ML estimates for known or invented materials (not first-principles results).

According to ML-r²SCAN+rVV10, O47W53 glass (1.638 g/cc) (remark: a learned potential made the glass) has a formation energy of -0.81 eV/atom.